P on the Hf site in monoclinic HfO$_2$ in P2$_1$/c was studied in ML-r2SCAN (remark: further charges may be stable), where its (+/0) thermodynamic transition level above the valence band edge equals 3.26 eV.
Ca$_5$Si$_3$ on GaN(0001) was studied in ML-r²SCAN with HSE06 band edges (remark: this method failed a lab check), where its n-type Schottky barrier height equals 0.67 eV.
Within ML-r²SCAN+rVV10, Zn2CdTeSe2 in Cmc21 (at 300 K) is found to have a κ$_L$ (isotopically pure) of 5.6 W/m·K.
GaSb/In0.8125Al0.1875As on AlSb(001) was studied in ML-HSE06 with spin–orbit coupling (remark: this method failed a lab check), where its valence band offset ΔE$_v$ (positive if lower in In$_{0.8125}$Al$_{0.1875}$As) equals 0.57 eV.